Rough figures, taken from calculations and perturbed at random

alpha-Al2O3 (R-3c), N on O's site next to a vacancy of O
functional: approximate HSE06
fixed-charge binding energy for N_O(+2) + v_O(+2) → N_O–v_O(+4): -0.52 eV

hexagonal La2O3, O vacancy paired with N occupying one O site at nearest-neighbour distance
functional: approximate HSE06
remark: a level of N_O–v_O may be missing
transition level above valence band (-1/-2): 5.18 eV

AlN, Ge interstitial with charge 0, wurtzite
functional: approximate r2SCAN
long-range migration barrier (within the (0 0 1) plane): 1.45 eV

wurtzite GaN (P63mc), Zn on Ga's site next to a vacancy of Ga
functional: approximate HSE06
remark: Zn_Ga–v_Ga(+1) can rearrange into a lower defect; the host may rearrange around Zn_Ga–v_Ga(+1); Zn_Ga–v_Ga(0) can rearrange into a lower defect; the host may rearrange around Zn_Ga–v_Ga(0); Zn_Ga–v_Ga can rearrange into a lower defect
+1/0 level below the conduction band minimum: 2.02 eV

β-Ga2O3, Cl replacing an O atom paired with Zn on the Ga site
functional: approximate HSE06
E(+2/+1) − E_VBM: 1.1 eV

4H-SiC, substitutional F on the C site immediately neighbouring the C vacancy
functional: approximate HSE06
ε(+2/+1) − E_V: 1.46 eV

HfO2 (Pca21), La at a site normally held by Hf with H at an interstitial site as its nearest neighbour
functional: approximate HSE06
binding energy (positive if they attract) (between neutral defects): 4.85 eV

CaF2 (Fm-3m), vacancy of Ca next to a vacancy of F
functional: approximate HSE06
charge transition level (-1/-2) below the conduction band minimum: 0.63 eV

diamond cubic Si, interstitial N with As at a site normally held by Si as its nearest neighbour
functional: approximate HSE06
pair binding energy (As_Si(+1) + N_i(-1) → As_Si–N_i(0)): 1.22 eV

rutile GeO2, Si on Ge moving with a neighbouring V_Ge carrying total charge -4
functional: approximate r2SCAN
hopping barrier for long-range diffusion (along [0 0 1]): 2.54 eV

C (Fd-3m), first-neighbour pair formed by C at an interstitial site and interstitial C
functional: approximate HSE06
binding energy with pair and constituents neutral: 7.29 eV

h-BN (P63/mmc), Si on the B sublattice with interstitial H as its nearest neighbour
functional: approximate HSE06
energy gain upon Si_B(+1) + H_i(+1) → Si_B–H_i(+2): -0.24 eV